Rough figures, taken from calculations and perturbed at random.

The approximate HSE prediction for the metastable transition level below conduction band (-1/-2) of a defect pair of sulfur-site nitrogen and sulfur-site phosphorus in 2H-MoS2 (#194) (remark: N_S–P_S(-2) has its parts in two layers) is about 0.9 eV.
Using approximate r²SCAN, we find that the lowest energy found relative to the nearest pair (charge 0, 4.7 Å apart) for a defect pair of zinc-site aluminum and selenium-site nitrogen in zinc blende SeZn (#216) is 0.71 eV.
Method: approximate r²SCAN+rVV10; property: work of separation; structure: the ErMg(100)/trigonal lanthanum oxide (01-11) interface (remark: this method failed a lab check: work of separation); value: 1.1 J/m².
The approximate r²SCAN data give the binding energy (positive if they attract) (C_O(+2) + Ga_In(0) → C_O–Ga_In(+2)) for a defect pair of oxygen-site carbon and indium-site gallium in c-In2O3 as about 1.10 eV.
Modelling molybdenum containing dissolved nitrogen at 750 kelvin with approximate r²SCAN, one finds that the free energy of segregation to grain boundaries is about -1.99 eV.
The approximate HSE result for the partition energy (inside In0.5Al0.5As less inside In0.5Ga0.5As) of Cl as an interstitial at the interface of In0.5Al0.5As on In0.5Ga0.5As(001) (1.44×10¹⁴ per cm²) is about -0.03 eV.
If you need the energy relative to the main interface site (in place of Si, in the third atomic layer of Si) for substitutional N on Ge or Si sites at the Si0.5Ge0.5/Si(001) interface (1.69×10¹⁴ atoms/cm²) (remark: another sort of site lies lower; the alloy is an ordered stand-in), approximate r²SCAN gives 0.05 eV.
